ML-r2SCAN+rVV10 gives Cr₃C₂ (101) [Pnma]/Al₂O₃ (011̄2) [R3̄c], lattice match 4 (remark: this method failed a lab check) a work of interfacial separation of 1.92 J/m2.
ML-r²SCAN predicts that MgRh₂Sn(210) (Fm3̄m, no. 225) has an electron work function of 4.08 eV.
ML-r2SCAN+rVV10 with HSE06 band edges gives 1L WSSe (S side down)/Rh (111) (remark: this method failed a lab check) an n-type SBH of 0.80 eV.
ML-r²SCAN predicts that Sr₂Ta₉Mo₁₅Ir₃W₂ (P1̄, no. 2) has a free-carrier plasma frequency of 3.14 eV.